# ML estimates for possibly hypothetical materials (not simulated directly)

ML-r2SCAN, quasi-harmonic to first order predicts that V<sub>2</sub>FeC<sub>2</sub> [R-3m] has a r2SCAN-calculated average linear thermal expansivity at room temperature of 7 ppm/°C.